Estimates from a network trained on simulations for real and hypothetical materials.

We ran ML-r2SCAN+rVV10 on Cs$_2$GaRbSb$_2$ in Ibam, #72 and found that its vibrational contribution to the free energy at 1000 K is -590 meV/atom.

When AuSi$_3$ in P$\bar{6}$m2, #187 is calculated with ML-DFT-r2SCAN, the vibrational contribution to the free energy at 1000 K is -329 meV/atom.

We ran ML-DFT-r2SCAN on HfO$_8$Se$_2$ in P2$_1$3, #198 and found that its vibrational contribution to the free energy at 1000 K is -221 meV/atom.

When CrF$_{40}$LiNi$_7$Y$_7$ in P1, #1 is calculated with ML-r2SCAN+U, the vibrational contribution to the free energy at 1000 K is -281 meV/atom.

When CsInS$_2$ in P$\bar{4}$m2, #115 is calculated with ML-r2SCAN+rVV10, the vibrational contribution to the free energy at 1000 K is -455 meV/atom.

We ran ML-DFT-r2SCAN on Zr6Sc4AlWN15 in Amm2 and found that its vibrational contribution to the free energy at 1000 K is -188 meV/atom.

When C$_6$Ca$_7$F$_{14}$O$_{18}$Pb$_3$Sb$_2$ in Cm, #8 is calculated with ML-DFT-r2SCAN, the vibrational contribution to the free energy at 1000 K is -233 meV/atom.

When MoO$_4$Zr$_{12}$ in Ima2, #46 is calculated with ML-DFT-r2SCAN, the vibrational contribution to the free energy at 1000 K is -330 meV/atom.

When F$_3$O$_2$Re in P2$_1$/c, #14 is calculated with ML-r2SCAN+rVV10, the vibrational contribution to the free energy at 1000 K is -246 meV/atom.

We ran ML-DFT-r2SCAN on Y2MgCu2HgP4 in P3m1 and found that its vibrational contribution to the free energy at 1000 K is -380 meV/atom.

When BaCuF$_5$ in C2/c, #15 is calculated with ML-DFT-r2SCAN, the vibrational contribution to the free energy at 1000 K is -327 meV/atom.

When Mg$_2$S$_3$Zn in Cc, #9 is calculated with ML-r2SCAN+rVV10, the vibrational contribution to the free energy at 1000 K is -311 meV/atom.

We ran ML-r2SCAN+rVV10 on I$_6$K$_2$Re in P2$_1$/c, #14 and found that its vibrational contribution to the free energy at 1000 K is -587 meV/atom.

When Ba$_2$MgO$_6$Pd$_3$ in Fmmm, #69 is calculated with ML-DFT-r2SCAN, the vibrational contribution to the free energy at 1000 K is -282 meV/atom.

When ZnMg2AlO6 in Pmmn is calculated with ML-r2SCAN+U, the vibrational contribution to the free energy at 1000 K is -179 meV/atom.

We ran ML-DFT-r2SCAN on F$_2$Mn$_3$O$_2$ in P2$_1$/c, #14 and found that its vibrational contribution to the free energy at 1000 K is -284 meV/atom.